Surrogate-model predictions

Calculations on RuAl (110) deposited on MoO2 (010) with ML-estimated r2SCAN+rVV10 (remark: this method has passed no lab check, and failed one on pairs that react) yield a work of interfacial separation per unit area of 2.6 J/m2.
With ML-estimated r2SCAN+rVV10, we obtain for the I4/m Ti5Te4 (110)/R-3m LiPb (01-12) interface an interface separation energy of 0.6 J/m2.
Calculations on Ir(001) on HfN(110) (rock salt structure) with ML-estimated r2SCAN+rVV10 (remark: this method has passed no lab check, and failed one on pairs that react) yield a work of interfacial separation per unit area of 5.3 J/m2.
Calculations on the Pm-3m RbAu (110)/P-1 Nb2Se9 (001) interface with ML-estimated r2SCAN+rVV10 yield an interface separation energy of 0.7 J/m2.
Calculations on the P6_3/mcm Zr5Al3C (0001)/Pnma SnSe (100) interface with ML-estimated r2SCAN+rVV10 (remark: this method failed a lab check: work of separation) yield an interface separation energy of 1.9 J/m2.
Calculations on the Pm-3m SrMg (100)/P-3m1 SiTe2 (01-11) interface with ML-estimated r2SCAN+rVV10 yield an interface separation energy of 2.3 J/m2.
With ML-estimated r2SCAN+rVV10, we obtain for the Fm-3m NaCl (100)/Pnma GaO2H (100) interface an interface separation energy of 0.3 J/m2.
Calculations on the Pm-3m Pd3Sn (100)/C2/m Sr2Ru3O10 (10-1) interface with ML-estimated r2SCAN+rVV10 yield an interface separation energy of 2 J/m2.
Calculations on P4/mmm CuAu(001) on P21/c NdSe2(100) with ML-estimated r2SCAN+rVV10 (remark: this method failed a lab check: work of separation) yield an interface separation energy of 1.7 J/m2.
With ML-estimated r2SCAN+rVV10, we obtain for the P6/mmm HfB2 (0001)/P6_3/mmc InSe (0001) interface (remark: this method failed a lab check: work of separation) an interface separation energy of 2.3 J/m2.
With ML-estimated r2SCAN+rVV10, we obtain for P63/mmc Co(0001) on Pm-3m MgAu(110) an interface separation energy of 2.7 J/m2.
With ML-estimated r2SCAN+rVV10, we obtain for Ag (001) deposited on Li2CO3 (001) (remark: this method failed a lab check: a work of adhesion's change between two substrates) a work of interfacial separation per unit area of 0.4 J/m2.
With ML-estimated r2SCAN+rVV10, we obtain for the P-3m1 CaI2 (0001)/Fddd Sc2S3 (001) interface an interface separation energy of 0.3 J/m2.
Calculations on Fd-3m ZnGa2O4(111) on P-3m1 MgBe2N2(0001) with ML-estimated r2SCAN+rVV10 yield an interface separation energy of 2.7 J/m2.
With ML-estimated r2SCAN+rVV10, we obtain for the Fd-3m C (110)/Immm RbO (001) interface an interface separation energy of 0.5 J/m2.
Calculations on the Fm-3m Pt (110)/Fm-3m CoSi2 (111) interface with ML-estimated r2SCAN+rVV10 yield an interface separation energy of 4.4 J/m2.
With ML-estimated r2SCAN+rVV10, we obtain for the Pbcn Mo2C (010)/F-43m GaN (110) interface (remark: this method failed a lab check: work of separation) an interface separation energy of 3.1 J/m2.
With ML-estimated r2SCAN+rVV10, we obtain for the C2/m In2Si2O7 (110)/Pnma AlO2H (100) interface an interface separation energy of 0.7 J/m2.
With ML-estimated r2SCAN+rVV10, we obtain for the P6/mmm AlB2 (0001)/P6_3/mmc InSe (0001) interface (remark: this method failed a lab check: work of separation) an interface separation energy of 0.3 J/m2.
Calculations on the Im-3m Mo (110)/P6_3/mmc AuSn (10-10) interface with ML-estimated r2SCAN+rVV10 yield an interface separation energy of 2.9 J/m2.
Calculations on Pm-3m MgPd(111) on I4/mmm WSi2(001) with ML-estimated r2SCAN+rVV10 yield an interface separation energy of 3.4 J/m2.
Calculations on the Pm-3n V3Sn (100)/P6_3/mmc TaS2 (0001) interface with ML-estimated r2SCAN+rVV10 yield an interface separation energy of 2.3 J/m2.
Calculations on the Fm-3m BaSe (100)/Pnma Ca3AsN (100) interface with ML-estimated r2SCAN+rVV10 yield an interface separation energy of 0.5 J/m2.
With ML-estimated r2SCAN+rVV10, we obtain for P4/nmm InBi(001) on Fm-3m KBr(100) (remark: this method failed a lab check: work of separation) an interface separation energy of 0.2 J/m2.